Predictions of a model fitted to DFT (not simulated directly)

[ML-r2SCAN meta-GGA] Hf₇Zr₂ScAg₄ (P4/mmm, No. 123): ρλ = 20 ×10⁻¹⁶ Ω m²
[ML-r2SCAN meta-GGA] Ti₂VSn (Fm3̄m, No. 225): ρλ = 20 ×10⁻¹⁶ Ω m²
[ML-r2SCAN meta-GGA] La3Pt4Ga4 (Immm): ρλ = 18 ×10⁻¹⁶ Ω m²
[ML-r2SCAN meta-GGA] SFe₄Mn₂ (Pnnm, No. 58): ρλ = 21 ×10⁻¹⁶ Ω m²
[ML-r2SCAN meta-GGA] VCrMnGa (F-43m): ρλ = 130 ×10⁻¹⁶ Ω m²
[ML-r2SCAN meta-GGA] YSc₃Ga₂RhAu₄ (R3̄m, No. 166): ρλ = 21 ×10⁻¹⁶ Ω m²
[ML-r2SCAN meta-GGA] ScBi5Nb6 (Immm): ρλ = 25 ×10⁻¹⁶ Ω m²
[ML-r2SCAN meta-GGA] Dy₂Fe₂Al₂C (C2/m, No. 12): ρλ = 28 ×10⁻¹⁶ Ω m²
[ML-r2SCAN meta-GGA] Sc8Sb3PSe4 (R-3m): ρλ = 20 ×10⁻¹⁶ Ω m²
[ML-r2SCAN+rVV10] BaLa₂ScBi₄ (P2/m, No. 10): ρλ = 37 ×10⁻¹⁶ Ω m²
[ML-r2SCAN meta-GGA] Ba₃Rh₄Sn₄ (Immm, No. 71): ρλ = 26 ×10⁻¹⁶ Ω m²
[ML-r2SCAN meta-GGA] Sr₃LuNi₂ (C2/m, No. 12): ρλ = 34 ×10⁻¹⁶ Ω m²
[ML-r2SCAN meta-GGA] Mg7Nb6Zn2InRh (Pm): ρλ = 23 ×10⁻¹⁶ Ω m²
[ML-r2SCAN meta-GGA] La13In2 (R-3): ρλ = 29 ×10⁻¹⁶ Ω m²
[ML-r2SCAN meta-GGA] CaCoCu₄Si₂ (R3̄m, No. 166): ρλ = 15 ×10⁻¹⁶ Ω m²
[ML-r2SCAN meta-GGA] PdTi₃S₆ (R3̄, No. 148): ρλ = 48 ×10⁻¹⁶ Ω m²
[ML-r2SCAN meta-GGA] Hf₂Zr₅Zn₃Fe₄Rh (Fm3̄, No. 202): ρλ = 26 ×10⁻¹⁶ Ω m²
[ML-r2SCAN meta-GGA] Pd₆AuZn (C2/m, No. 12): ρλ = 11 ×10⁻¹⁶ Ω m²
[ML-r2SCAN meta-GGA] BaPd4Ga5 (P4/mmm): ρλ = 13 ×10⁻¹⁶ Ω m²
[ML-r2SCAN meta-GGA] Ag₂Pd₃Al (P6₃/mmc, No. 194): ρλ = 14 ×10⁻¹⁶ Ω m²
[ML-r2SCAN meta-GGA] Hf₃C₄Ti₄ (Immm, No. 71): ρλ = 20 ×10⁻¹⁶ Ω m²
[ML-r2SCAN meta-GGA] Ti₄Zn₂Ag (Fd3̄m, No. 227): ρλ = 26 ×10⁻¹⁶ Ω m²
[ML-r2SCAN meta-GGA] VFe₅Pt₆ (Cmmm, No. 65): ρλ = 12 ×10⁻¹⁶ Ω m²
[ML-r2SCAN meta-GGA] BaSr₆Ag₂ (C2/m, No. 12): ρλ = 34 ×10⁻¹⁶ Ω m²